Surrogate-model predictions

compound  space group  case  method  remark  result
alpha-aluminum(III) oxide  -  (As(Al)–F(O)) defect complex  ML-hybrid DFT (HSE06)  -  binding energy (positive if they attract) (Fermi level at the valence band's top) -0.96 eV
zinc-blende ZnTe  -  (La(Zn)–W(Zn)) defect complex  ML-predicted hybrid DFT (HSE06)  -  binding energy (positive if they attract) (Fermi level at the conduction band's bottom) 0.43 eV
elemental silicon-I  -  (Pd(Si)–Li(i)) defect complex  ML-estimated hybrid DFT (HSE06)  shallow levels aren't counted  transition level above valence band (0/-1) 0.92 eV
hafnium(IV) silicate  I4_1/amd  (V(Hf)–V(Si)) defect complex  surrogate hybrid DFT (HSE06)  -  binding energy (positive if they attract) (between neutral defects) 1.87 eV
4H-SiC  P63mc  B on Si's site next to interstitial F  ML-hybrid DFT (HSE06)  shallow levels aren't counted  transition level above valence band (0/-2) 2.16 eV
zinc monoselenide  F-43m  interstitial manganese diffusion, zinc-blende, q = +1  surrogate hybrid DFT (HSE06)  -  migration barrier 0.47 eV
CaF2  Fm-3m  Mo migration by the interstitial mechanism, fluorite-type, charge +1  estimated hybrid DFT (HSE06)  -  migration barrier 2.01 eV
beta-trisilicon tetranitride  -  (Ga(Si)–Na(i)) defect complex  ML-estimated hybrid DFT (HSE06)  -  binding energy (positive if they attract) (Ga_Si(-1) + Na_i(-1) → Ga_Si–Na_i(-2)) -0.01 eV
strontium titanium trioxide  I4/mcm  interstitial aluminum diffusion, tetragonal, q = +3  ML-hybrid DFT (HSE06)  -  migration barrier 0.99 eV
wurtzite gallium mononitride  -  (C(N)–Mn(i)) defect complex  ML-predicted hybrid DFT (HSE06)  -  binding energy (positive if they attract) (C_N(-1) + Mn_i(+2) → C_N–Mn_i(+1)) 1.77 eV
monoclinic gallium sesquioxide  -  (Lu(Ga)–V(O)) defect complex  ML-estimated hybrid DFT (HSE06)  -  binding energy (positive if they attract) (between neutral defects) -0.11 eV
quartz-type germanium(IV) oxide  -  (F(O)–La(Ge)) defect complex  surrogate hybrid DFT (HSE06)  -  binding energy (positive if they attract) (F_O(+1) + La_Ge(0) → F_O–La_Ge(+1)) 1.5 eV
rutile TiO2  P42/mnm  Ag on Ti's site next to Se on O's site  ML-hybrid DFT (HSE06)  shallow levels aren't counted  transition level above valence band (+3/+1) 0.9 eV
wurtzite aluminium nitride  P6_3mc  (Na(Al)–Ni(i)) defect complex  ML-predicted hybrid DFT (HSE06)  -  binding energy (positive if they attract) (Na_Al(-2) + Ni_i(+1) → Na_Al–Ni_i(-1)) 1.79 eV
monoclinic hafnium(IV) oxide  -  (Be(Hf)–Sc(Hf)) defect complex  surrogate hybrid DFT (HSE06)  -  binding energy (positive if they attract) (between neutral defects) 1.09 eV
cubic diamond (carbon)  -  (P(C)–Se(C)) defect complex  ML-predicted hybrid DFT (HSE06)  -  binding energy (positive if they attract) (P_C(0) + Se_C(0) → P_C–Se_C(0)) 0.8 eV